# Predictions of a model fitted to DFT for possibly hypothetical materials (not simulated directly)

CdSe in Pnma
functional: ML-r2SCAN+rVV10
remark: without LO-TO splitting
highest Γ-point phonon frequency: 196 cm⁻¹

Be2MgSe3 in Imm2
functional: ML-HSE
remark: without LO-TO splitting
highest Γ-point phonon frequency: 516 cm⁻¹

AlAgMg in Amm2
functional: ML-r²SCAN
remark: without LO-TO splitting
highest Γ-point phonon frequency: 352 cm⁻¹

MnPdAs in P-62m
functional: ML-r²SCAN
remark: without LO-TO splitting
highest Γ-point phonon frequency: 224 cm⁻¹

C6H5Cl2N in P21/c
functional: ML-r2SCAN+rVV10
remark: without LO-TO splitting
highest Γ-point phonon frequency: 3321 cm⁻¹

LuBa2SbO6 in P21/c
functional: ML-r²SCAN
remark: without LO-TO splitting
highest Γ-point phonon frequency: 765 cm⁻¹

langasite-type TaFe3Sr3Si2O14
functional: ML-r2SCANh
remark: without LO-TO splitting
highest Γ-point phonon frequency: 1004 cm⁻¹

BaRbAs3O9 in Pnma
functional: ML-r²SCAN
remark: without LO-TO splitting
highest Γ-point phonon frequency: 966 cm⁻¹

SAuF5 in P-1
functional: ML-r²SCAN
remark: without LO-TO splitting
highest Γ-point phonon frequency: 850 cm⁻¹

Tc2TiSb in Fm-3m
functional: ML-r²SCAN
remark: without LO-TO splitting
highest Γ-point phonon frequency: 254 cm⁻¹

Rh5Co in Cmmm
functional: ML-r²SCAN
remark: without LO-TO splitting
highest Γ-point phonon frequency: 238 cm⁻¹

BiYSe2Te in Cmc21
functional: ML-r²SCAN
remark: without LO-TO splitting
highest Γ-point phonon frequency: 201 cm⁻¹

CuMg3Si4O12 in C2
functional: ML-r²SCAN
remark: without LO-TO splitting
highest Γ-point phonon frequency: 1086 cm⁻¹

Tl2BaO4 in P21/m
functional: ML-r2SCANh
remark: without LO-TO splitting
highest Γ-point phonon frequency: 525 cm⁻¹

MnSeO3·2H2O in P21/c
functional: ML-r2SCAN+U
remark: without LO-TO splitting
highest Γ-point phonon frequency: 3775 cm⁻¹

Ge11Te4Se2 in R3m
functional: ML-r2SCAN+rVV10
remark: without LO-TO splitting
highest Γ-point phonon frequency: 231 cm⁻¹

RuMnBa4O8 in Cmmm
functional: ML-r2SCAN+U
remark: without LO-TO splitting
highest Γ-point phonon frequency: 666 cm⁻¹

Fr3InCo2MoF12 in P312
functional: ML-r2SCAN+U
remark: without LO-TO splitting
highest Γ-point phonon frequency: 515 cm⁻¹

Ba7RaCu8F32 in P21/c
functional: ML-r²SCAN
remark: without LO-TO splitting
highest Γ-point phonon frequency: 532 cm⁻¹

CrCoSe2 in Pmm2
functional: ML-r2SCAN+rVV10
remark: without LO-TO splitting
highest Γ-point phonon frequency: 296 cm⁻¹

(VO)2Ga2O7 in Pbcn
functional: ML-r2SCAN+U
remark: without LO-TO splitting
highest Γ-point phonon frequency: 1183 cm⁻¹

Lu4NiO8 in C2
functional: ML-r2SCAN+U
remark: without LO-TO splitting
highest Γ-point phonon frequency: 668 cm⁻¹

W3Nb2TiMgLi2O18 in P3
functional: ML-r²SCAN
remark: without LO-TO splitting
highest Γ-point phonon frequency: 962 cm⁻¹

IrSr2Ge in Amm2
functional: ML-r²SCAN
remark: without LO-TO splitting
highest Γ-point phonon frequency: 222 cm⁻¹

ZnCaSr4Cl4O4 in Cm
functional: ML-r²SCAN
remark: without LO-TO splitting
highest Γ-point phonon frequency: 562 cm⁻¹

RhNiSrF7 in Cc
functional: ML-r2SCAN+U
remark: without LO-TO splitting
highest Γ-point phonon frequency: 591 cm⁻¹

Cr5TlLiP3 in Imm2
functional: ML-r²SCAN
remark: without LO-TO splitting
highest Γ-point phonon frequency: 428 cm⁻¹

InAuHf in F-43m
functional: ML-r²SCAN
remark: without LO-TO splitting
highest Γ-point phonon frequency: 159 cm⁻¹

Bi2Pb2Se5 in P-3m1
functional: ML-r2SCAN+rVV10
remark: without LO-TO splitting
highest Γ-point phonon frequency: 172 cm⁻¹

ThTi3O8 in P2/c
functional: ML-HSE
remark: without LO-TO splitting
highest Γ-point phonon frequency: 831 cm⁻¹

GaHg2LiS4 in I-42m
functional: ML-HSEsol
remark: without LO-TO splitting
highest Γ-point phonon frequency: 384 cm⁻¹

Li3Se3GaP4 in P63mc
functional: ML-r²SCAN
remark: without LO-TO splitting
highest Γ-point phonon frequency: 484 cm⁻¹